Neural-network predictions (not calculations)

Calculations on Zr₀.₅₆Si₀.₄₄O₂ glass with ML-r2SCAN+rVV10 (remark: a learned potential made the glass) yield a Young's modulus E of 97 GPa. Calculations on Nb₂O₅-doped TiO₂ glass (11.7 mol% Nb₂O₅) with ML-r2SCAN+rVV10 (remark: a learned potential made the glass) yield a Young's modulus E of 111 GPa. With ML-r2SCAN+rVV10, we obtain for SiO₂-GeO₂-B₂O₃ glass (30.3 mol% GeO₂ and 8.1 mol% B₂O₃, balance SiO₂) (remark: a learned potential made the glass) a Young's modulus E of 52.2 GPa. Calculations on amorphous W60B32N2Ta6 with ML-r²SCAN (remark: a learned potential made the glass; the modulus is about 15% above a fully relaxed glass's) yield a Young's modulus E of 289 GPa. Calculations on Sr₃₄Se₂₈Si₂₂As₁₆ glass with ML-r2SCAN+rVV10 (remark: a learned potential made the glass) yield a Young's modulus E of 35.8 GPa. Calculations on amorphous Si26Ge59Se15 with ML-r2SCAN+rVV10 (remark: a learned potential made the glass) yield a Young's modulus E of 77 GPa. Calculations on Nb₂O₅-HfO₂ glass (27.6 mol% HfO₂, balance Nb₂O₅) with ML-r2SCAN+rVV10 (remark: a learned potential made the glass) yield a Young's modulus E of 74 GPa. Calculations on Ti₀.₆₁Zr₀.₂₉Hf₀.₁O₂ glass with ML-r2SCAN+rVV10 (remark: a learned potential made the glass) yield a Young's modulus E of 132 GPa. With ML-r2SCAN+rVV10, we obtain for Al₂O₃-GeO₂-TiO₂ glass (28.2 mol% Al₂O₃ and 26.9 mol% TiO₂, balance GeO₂) (remark: a learned potential made the glass) a Young's modulus E of 107 GPa. Calculations on amorphous Hf74B14Bi12 oxynitride with 77% N with ML-r2SCAN+rVV10 (remark: a learned potential made the glass) yield a Young's modulus E of 143 GPa. With ML-r2SCAN+rVV10, we obtain for SnO₂-In₂O₃-GeO₂ glass (14.7 mol% GeO₂ and 13 mol% In₂O₃, balance SnO₂) (remark: a learned potential made the glass) a Young's modulus E of 117 GPa. With ML-r²SCAN, we obtain for glassy Ni₇₃Co₁₅Ta₁₂ (remark: a learned potential made the glass; the modulus is about 15% above a fully relaxed glass's) a Young's modulus E of 141 GPa. Calculations on Si₀.₆₈La₀.₃₂O₁.₂₅N₀.₃₉ glass with ML-r2SCAN+rVV10 (remark: a learned potential made the glass) yield a Young's modulus E of 93 GPa. With ML-r2SCAN+rVV10, we obtain for amorphous Si61Y23Al16 oxide (remark: a learned potential made the glass) a Young's modulus E of 83 GPa. Calculations on C₀.₄₆Si₀.₂₇H₀.₂₇ glass (1.793 g/cm3) with ML-r2SCAN+rVV10 (remark: a learned potential made the glass) yield a Young's modulus E of 100 GPa. With ML-r2SCAN+rVV10, we obtain for Ga₂O₃-MgO glass (42.5 mol% MgO, balance Ga₂O₃) (remark: a learned potential made the glass) a Young's modulus E of 115 GPa.